Compound & Space group & System & Theory & Remark & Result \\
\hline
manganese scandium oxide (MnSc3O6) & #148 & - & ML-r2SCAN meta-GGA & - & atomisation energy per atom 6.64 eV/atom \\
SrLaAuGe & F-43m & - & ML-r2SCAN meta-GGA & - & elastic constant C12 35 GPa \\
intermetallic Ti2Al3InPd6 & #6 & - & ML-r2SCAN meta-GGA & - & ρ × λ (best axis) 14.7 ×10⁻¹⁶ Ω m² \\
TiSb(TaO4)3 & #148 & - & ML-r²SCAN+U+rVV10 & - & predicted lowest direct bandgap 3.49 eV \\
Ti4SiIO7 & Pm & at 300 K & ML-r²SCAN+U+rVV10 & - & wave-like tunneling share of κ_L in percent 4.6 \\
Se(10-10) on a hexagonal BN(0001) substrate & - & - & ML-r²SCAN+rVV10 & - & potential step due to the interface dipole 0.22 eV \\
HfNi2Mo2 & Pmmn & - & ML-r2SCAN meta-GGA & - & wavelength of the reflectance dip 491 nm \\
aluminum arsenide (AlAs) & #216 & As-on-Al antisite, at the allowed chemical potentials that minimize its formation energy & ML-r²SCAN with HSE06 band edges & further charges may be stable & formation energy in the -1 charge state with the Fermi level at the valence band maximum 3.67 eV \\